Estimates, from a fitted model

# ML-estimated band gap [eV]; ML-estimated formation energy [eV per atom]
La(CuTe)3, 0.53, -0.71
AgErCl4, 4.87, -1.94
Ga$_3$K$_8$P$_6$Rb [Pnma], 1.61, -0.59
Pr2HfTe3S2, 0.68, -1.73
ZnIn$_2$Se$_{2.94}$Te$_{1.06}$, 1.73, -0.65
LaCr$_{0.98}$Cu$_{0.02}$TeO$_6$, 2.69, -2.37
Sr$_2$MgMo$_{0.1}$W$_{0.9}$O$_6$, 3.32, -2.99
K5Na6(BO2)11, 5.72, -2.53